# Output of a DFT surrogate for known or invented materials (not simulated directly)

ML-r²SCAN gives RbTaB2O6 (space group #9) an elastic stiffness C11 of 178 GPa.
ML-r²SCAN predicts that La3Pd2Ag4 (space group #12) has an elastic stiffness C11 of 84 GPa.
ML-r²SCAN gives CaAgF6 (space group #2) an elastic stiffness C11 of 68 GPa.
ML-r²SCAN+U gives Bi2FeRhO6 (space group P1) an elastic stiffness C11 of 217 GPa.
ML-r²SCAN predicts that Au9Ge2O8(NO3) (space group #1) has an elastic stiffness C11 of 82 GPa.
ML-r²SCAN gives SrRu2GeSi (space group #107) an elastic stiffness C11 of 213 GPa.
ML-r²SCAN+rVV10 gives BiP2PdF15 (space group P-1) an elastic stiffness C11 of 47 GPa.
ML-r²SCAN gives La2Au3Zn6 (space group #189) an elastic stiffness C11 of 108 GPa.